Surrogate-model predictions

| Compound | Space group | System | Theory | Result |
|---|---|---|---|---|
| monoclinic HfO2 | - | first-neighbour pair formed by W on the Hf sublattice and the Ta_Hf substitutional defect | estimated HSE06 | energy gain upon Ta_Hf(+1) + W_Hf(+1) → Ta_Hf–W_Hf(+2) -0.12 eV |
| 2H-WS2 | - | Mo on W's site next to Si on S's site | ML-predicted HSE06 | neutral-state association energy 0.04 eV |
| MgO | Fm-3m | In_Mg-V_O pair | ML-predicted HSE06 | charge-conserving binding energy for In_Mg(+1) + v_O(+1) → In_Mg–v_O(+2) -0.32 eV |
| bulk hexagonal BN | - | Se_N-H_i complex | ML-predicted HSE06 | energy released by the reaction Se_N(+1) + H_i(-1) → Se_N–H_i(0) 2.07 eV |
| diamond cubic Si | Fd-3m | one Ag atom in place of a host Si atom and the O_i defect side by side | ML-HSE06 | complex binding energy for total charge +1 0.64 eV |
| Hf0.5Zr0.5O2 in hafnia's polar orthorhombic form, with Hf and Zr in alternate (001) planes | - | Ge_Zr-Li_i pair | ML-estimated HSE06 | binding energy with pair and constituents neutral 1.39 eV |
| β-Si3N4 | - | nearest-neighbor pair of Zn in place of one Si atom and O replacing a N atom | ML-estimated HSE06 | binding energy when E_F lies at mid-gap 2.38 eV |
| 4H-SiC | P63mc | sulfur in place of one silicon atom next to sulfur replacing a silicon atom | estimated HSE06 | energy lowering upon pairing, S_Si(+2) + S_Si(+2) → S_Si–S_Si(+4) -1.97 eV |
| α-quartz SiO2 | P3221 | Zn_Si substitution beside Ga on the Si site | ML-predicted HSE06 | binding energy (positive if they attract) (Ga_Si(-1) + Zn_Si(-1) → Ga_Si–Zn_Si(-2)) -0.27 eV |
| α-Al2O3 | R-3c | N on O's site next to interstitial Li | ML-HSE06 | binding energy, neutral complex from neutral partners 5.9 eV |
| wurtzite AlN | - | As occupying one N site and H at an interstitial site side by side | estimated HSE06 | binding energy when E_F lies at the conduction band's bottom 0.28 eV |
| monoclinic ZrO2 | - | nearest-neighbour pair of the Ti-on-Zr substitution and P at a site normally held by Zr | ML-predicted HSE06 | binding energy for all-neutral constituents 1.13 eV |